## Cs2NaErCl6 (Fm-3m), Zr on Er's site
ML-DD-RSH-CAM results
remark: further charges may be stable; 4f levels left out
ε(0/+1) − E_v: 5.4 eV

## ordered InSb₀.₂₅P₀.₇₅ (No. 215), Sbᵢ center
ML-r2SCAN+rVV10 with HSE06 band edges results
remark: further charges may be stable
ε(0/+1) − E_v: 0.7 eV

## Rb₂NaScF₆ (No. 225), Rb_Sc center
ML-HSE results
remark: further charges may be stable
ε(0/+1) − E_v: 1.3 eV

## Al₄C₂SeS (No. 7), Alᵢ center
ML-r2SCAN with HSE06 band edges results
remark: further charges may be stable
ε(0/+1) − E_v: 2.8 eV

## CaMoO₄ (No. 88), Gd_Ca center
ML-HSE results
remark: further charges may be stable; 4f levels left out
ε(0/+1) − E_v: 4.1 eV

## RhSiSe₃ (No. 148), F_Se center
ML-r2SCAN+rVV10 with HSE06 band edges results
remark: further charges may be stable
ε(0/+1) − E_v: 0.7 eV

## ScGa₃O₆ (No. 2), Mn_Ga center
ML-r2SCAN with HSE06 band edges results
remark: further charges may be stable
ε(0/+1) − E_v: 2.4 eV

## Ca₂VN₃ (No. 36), v_N center
ML-r2SCAN with HSE06 band edges results
remark: further charges may be stable
ε(0/+1) − E_v: 2.2 eV

## Ba₂In(CO₃)₂F₃ (No. 60), V_F center
ML-r2SCAN with HSE06 band edges results
remark: further charges may be stable
ε(0/+1) − E_v: 4.7 eV

## Ag₂MgGeO₄ (No. 82), C_O center
ML-r2SCAN with HSE06 band edges results
remark: further charges may be stable
ε(0/+1) − E_v: 1.1 eV

## GaHTe (No. 8), V_H center
ML-HSE results
remark: further charges may be stable
ε(0/+1) − E_v: 0.8 eV

## YVO₄ (No. 88), Zr_Y center
ML-r2SCAN with HSE06 band edges results
remark: further charges may be stable
ε(0/+1) − E_v: 3.3 eV

## ZrBaO₃ (No. 148), V_Ba center
ML-r2SCAN with HSE06 band edges results
remark: further charges may be stable
ε(0/+1) − E_v: 1.0 eV

## SiC (No. 184), Siᵢ center
ML-r2SCAN with HSE06 band edges results
remark: further charges may be stable
ε(0/+1) − E_v: 2.5 eV

## NaNO (No. 14), Cl_O center
ML-HSE results
remark: further charges may be stable
ε(0/+1) − E_v: 1.5 eV

## BaWTeO₅F₂ (No. 14), Sr_Ba center
ML-r2SCAN with HSE06 band edges results
remark: further charges may be stable
ε(0/+1) − E_v: 0.9 eV

## Zn₂SnO₄ (No. 122), W_Zn center
ML-HSE results
remark: further charges may be stable
ε(0/+1) − E_v: 2.9 eV

## CrTaO₄ (No. 88), Oᵢ center
ML-HSE results
remark: further charges may be stable
ε(0/+1) − E_v: 0.8 eV

## ordered InAs₀.₇₅P₀.₂₅ (No. 25), O_As center
ML-HSE results
remark: further charges may be stable
ε(0/+1) − E_v: 0.6 eV

## Cu4SiP8 (I41/a), O on P's site
ML-r2SCAN with HSE06 band edges results
remark: further charges may be stable
ε(0/+1) − E_v: 0.9 eV

## CrVO4-type InVO₄, Cl_O center
ML-HSE results
remark: further charges may be stable
ε(0/+1) − E_v: 2.8 eV

## Cu₂WO₄ (No. 2), Mo_Cu center
ML-r2SCAN with HSE06 band edges results
remark: further charges may be stable
ε(0/+1) − E_v: 1.4 eV

## ordered Si₀.₅Ge₀.₅C (No. 86), V_C center
ML-r2SCAN with HSE06 band edges results
remark: further charges may be stable
ε(0/+1) − E_v: 1.4 eV

## BaIn₂O₄ (No. 14), Cuᵢ center
ML-DD-RSH-CAM results
remark: further charges may be stable
ε(0/+1) − E_v: 3.9 eV

## Na2MnH6 (Fm-3m), Mn on Na's site
ML-r2SCAN with HSE06 band edges results
remark: further charges may be stable
ε(0/+1) − E_v: 3.4 eV

## ZrTi₂N₄ (No. 220), S_N center
ML-HSE results
remark: further charges may be stable
ε(0/+1) − E_v: 1.2 eV

## ordered Cd₀.₅Zn₀.₅O (No. 33), Cl_O center
ML-r2SCAN with HSE06 band edges results
remark: further charges may be stable
ε(0/+1) − E_v: 1.6 eV

## C₁₄H₁₉NO₅ (No. 1), B_C center
ML-HSE results
remark: further charges may be stable
ε(0/+1) − E_v: 0.9 eV

## KS₂O₃ (No. 9), Hᵢ center
ML-r2SCAN with HSE06 band edges results
remark: further charges may be stable
ε(0/+1) − E_v: 2.4 eV

## Ca₂Si₃O₈ (No. 12), V_Si center
ML-r2SCAN with HSE06 band edges results
remark: further charges may be stable
ε(0/+1) − E_v: 1.2 eV

## MgHg3Te4 (P-43m), La on Hg's site
ML-r2SCAN+rVV10 with HSE06 band edges results
remark: further charges may be stable
ε(0/+1) − E_v: 0.8 eV

## Bi₂OS₂ (No. 129), Hᵢ center
ML-r2SCAN+rVV10 with HSE06 band edges results
remark: further charges may be stable
ε(0/+1) − E_v: 1.3 eV